1. Sn3ZrO8 (space group P6422), N on O's site, in the growth that favours it most: ML-r2SCAN with HSE06 band edges (remark: further charges may be stable) formation energy at the VBM for charge state +2 0.6 eV
2. rhombohedral SrScSbTe (space group R3m), vacancy on the Sr sublattice, at the chemical potential limit most favorable to the defect: ML-r2SCAN+rVV10 with HSE06 band edges (remark: further charges may be stable) formation energy at the VBM for charge state +2 2.3 eV
3. ZrO2 (space group Pca21), Ti on Zr's site, in the growth that favours it most: ML-r2SCAN with HSE06 band edges (remark: further charges may be stable) formation energy at the VBM for charge state +2 -0.8 eV
4. rhombohedral GeC (space group R3m), vacancy on the Ge sublattice, at the chemical potential limit most favorable to the defect: ML-r2SCAN with HSE06 band edges (remark: further charges may be stable) formation energy at the VBM for charge state +2 4.3 eV